These calculated values have been blurred a little, so none is exact

monoclinic HfO₂, tin–titanium complex (SnHf–TiHf) by approximate HSE06 -> binding energy (positive if bound) for Fermi level in the middle of the gap -0.11 eV
zinc telluride (ZnTe) (space group F4̄3m), phosphorus–hydrogen complex (P_Te–Hᵢ) by approximate HSE06 -> binding energy (positive if bound) for neutral pair from neutral constituents 2.32 eV